Estimates, from a fitted model

Table. ML-estimated Debye temperature [kelvin].
B3W0.92S0.08 | 690
Ta2.39S0.61 | 280
Pt2NdB2C | 360
NdMnLiO3 | 450
GaSnBi4Te6 | 160
SrTiNi2Sb2 | 280
Te4P3Pd3Rh5 | 220
TaB2C | 690
LuNi0.68Si3.0361B0.0939 | 460
Os4GdB12 | 560
Pd3ZnAs (Pm-3m, cubic) | 230
AlLaN2 | 480
BaMn1.9Fe0.1Bi2 (I4/mmm, tetragonal) | 160
In4Ba5As5 | 190
Al2Hg | 250
In4Pd2Gd5 | 210
As12Os4F | 340
Zr2Tb2O7 | 520
Ru0.06Fe0.94 | 450
Nd2CoS2O14Mo2 | 330
Pt3S4 | 260
CeTaS3 | 280
YSe6 | 170
Ca6MnAs15 (Imm2) | 260
Li2AlTa | 330
B0.95Ga0.05As | 630
Y2Mg0.33Ag2.67 | 220
CuIr2Te3.5S0.5 | 170
Nb2CeSi2C | 410
ZrPd2Ge | 230
NiPdSn2 | 260
Hf2Sc2O7 | 550